Every entry in this file is a machine-learned estimate of what the listed functional would return, not a calculated or measured result. Some random noise has been added.

The ML-predicted DFT-r2SCAN functional places the segregation energy (final minus initial energy as the dopant leaves the semiconductor interior for the best interface site) for Bi substituting for Ge at an interface site in the Bi/Ge(100) stack (remark: an idealized interface) at -1.15 eV.
For a substitutional As atom at the plane of contact between RhSi (FeSi type) and Si(100) (remark: an idealized interface), we find the ML-predicted DFT-r2SCAN dopant segregation energy (positive if the dopant prefers the semiconductor interior to every interface site) to be about -0.5 eV.
Note on Mo at an interstitial site at an interface site in the RuO2/Si(110) stack (remark: an idealized interface): segregation energy (minimum dopant energy over interface sites minus its energy within the semiconductor) with ML-predicted DFT-r2SCAN is -0.2 eV.
The pair dissociation energy (energy needed to split the neutral pair into isolated neutral defects) that ML-predicted DFT-HSE06 assigns to As occupying one Se site with the Ga-on-W substitution as its nearest neighbour in 1L WSe2 is 0.30 eV.
If you need the solute segregation energy (energy with the dopant at its preferred interface site less that with it in the semiconductor) for the Al-on-Si substitution at the interface of Nb3Ga2 (relaxed from COD 1523839) on SiGe(110) (remark: an idealized interface), ML-predicted DFT-r2SCAN gives about -1.0 eV.
ML-predicted DFT-HSE06 puts the pair binding energy for neutral defects (positive means attraction) for a Se atom occupying an O lattice site paired with the vanadium interstitial in alpha-alumina (R-3c) at -0.2 eV.
For the W–Fe complex (W(i)–Fe(Ge)) in Ge, the binding energy (positive if they attract) (between neutral defects) expected from ML-predicted DFT-HSE06 is 2.4 eV.
If ML-predicted r²SCAN+rVV10 is used for the Cr(110)/C-terminated WC(0001) (tungsten carbide structure) junction incorporating 6.2 atoms of F per square nanometre (remark: this method has passed no lab check, and failed one on pairs that react), the resulting impurity-modified work of separation is about 3.89 J/m2.
With the ML-predicted DFT-HSE06 functional, the binding energy (positive if they attract) (between neutral defects) for B at an interstitial site complexed with Si replacing Ce (Bᵢ–Si_Ce) in ceria (cerium dioxide) (Fm3̄m, #225) works out to 3.18 eV.
If you need the binding energy (positive if they attract) (between neutral defects) for Na on B's site next to interstitial B in cubic BAs (F-43m), ML-predicted DFT-HSE06 gives 4.69 eV.
In this work, the pairing energy for neutral defects (> 0 is attractive) for a nearest-neighbor H_Ge–Mn_Ge pair in α-Ge at the ML-predicted DFT-HSE06 level is 1.17 eV.
Next is the Cl interstitial at the interface of Ge(100) with an overlayer of a-HfO2 (remark: an idealized interface; a learned potential made the glass), where ML-predicted DFT-r2SCAN puts the segregation energy per atom (most stable interface position minus a position inside the semiconductor) at -3.8 eV.
